ZnS<sub>6</sub> in P-1 / ML-r2SCAN+rVV10 / atomisation energy per atom 2.99 eV/atom
Rb<sub>2</sub>MnNp<sub>2</sub>S<sub>6</sub> in Pbca / ML-r2SCAN+rVV10 / C<sub>13</sub> 24 GPa